At the ML-r2SCAN meta-GGA level, Fe$_3$Si$_2$GeRu$_{18}$ (space group Fmmm) shows a bulk modulus of 274 GPa.

At the ML-r2SCAN meta-GGA level, ZnTi$_4$N$_2$ (space group Cmcm) shows a bulk modulus of 190 GPa.

At the ML-r2SCAN meta-GGA level, Mg$_7$Ga$_6$P$_3$ (space group P4/mmm) shows a bulk modulus of 59 GPa.

According to ML-r2SCAN+rVV10, Ca$_3$Mg$_2$Zn$_{12}$Ge$_4$Se$_{25}$ (space group P2$_1$/c) has a bulk modulus of 46.8 GPa.